Surrogate-model predictions

{"formula": "α-Al2O3", "case": "Sn at a site normally held by Al immediately neighbouring substitutional N on the O site", "xc": "ML-predicted HSE06", "pair binding energy at total charge +2 [eV]": -0.09}
{"formula": "cubic BN", "case": "P substituting for B paired with substitutional Be on the B site at nearest-neighbour distance", "xc": "ML-predicted HSE06", "binding energy, neutral complex from neutral partners [eV]": 5.15}
{"formula": "zinc-blende InP", "case": "Fe atom at an interstitial site paired with a Ni_i interstitial", "xc": "ML-HSE06", "energy gain upon Fe_i(+1) + Ni_i(0) → Fe_i–Ni_i(+1) [eV]": 0.28}
{"formula": "InGaZnO4", "sg": "P2/m", "case": "Hf-on-Zn substitution with the Mg_Ga substitutional defect as its nearest neighbour, an ordered alloy", "xc": "ML-estimated HSE06", "binding energy (positive if they attract) (Hf_Zn(+2) + Mg_Ga(-1) → Hf_Zn–Mg_Ga(+1)) [eV]": 0.77}
{"formula": "4H-SiC", "case": "complex of a Cl_Si substitution and Sc substituting for Si", "xc": "ML-estimated HSE06", "pair binding energy at total charge 0 [eV]": 0.96}
{"formula": "alpha-quartz SiO2", "sg": "P3221", "case": "As_O-P_Si complex", "xc": "estimated HSE06", "binding energy (positive if they attract) (As_O(+2) + P_Si(+1) → As_O–P_Si(+3)) [eV]": -0.83}
{"formula": "SiGe, ordered as zinc blende (the real alloy is random)", "case": "As occupying one Si site next to W at a site normally held by Ge", "xc": "estimated HSE06", "binding energy evaluated at the valence band's top [eV]": -0.57}
{"formula": "bulk 2H-WS2", "case": "nearest-neighbor pair of niobium replacing a tungsten atom and cadmium substituting for tungsten", "xc": "ML-estimated HSE06", "binding energy for Cd_W(-2) + Nb_W(-1) → Cd_W–Nb_W(-3) [eV]": -1.08}
{"formula": "β-Ga2O3", "case": "complex of substitutional La on the Ga sublattice and Mg substituting for Ga", "xc": "estimated HSE06", "charge-conserving binding energy for La_Ga(0) + Mg_Ga(-1) → La_Ga–Mg_Ga(-1) [eV]": 0.07}
{"formula": "zinc-blende GaAs", "sg": "F-43m", "case": "Cu_Ga substitution paired with an extra, interstitial beryllium atom", "xc": "surrogate HSE06", "neutral binding energy [eV]": 3.3}
{"formula": "bixbyite Y2O3", "case": "Ga_Y-Si_Y complex", "xc": "estimated HSE06", "binding energy (positive if they attract) (Ga_Y(0) + Si_Y(+2) → Ga_Y–Si_Y(+2)) [eV]": 0.78}
{"formula": "silicon", "case": "interstitial Na and the Si monovacancy on neighbouring sites", "xc": "surrogate HSE06", "binding energy (attraction positive) for v_Si(-1) + Na_i(+1) → v_Si–Na_i(0) [eV]": 1.02}